# Approximate values from a learned model for known or invented materials

formula; method; remark; Schottky barrier to the conduction band [eV]
1L-α-In₂Se₃ (tetrahedral In down) supported on Sn(100); ML-r²SCAN+rVV10 with HSE06 band edges; this method failed a lab check; 0.28
1L-InSe supported on Mo(111); ML-r²SCAN+rVV10 with HSE06 band edges; this method failed a lab check; 1.00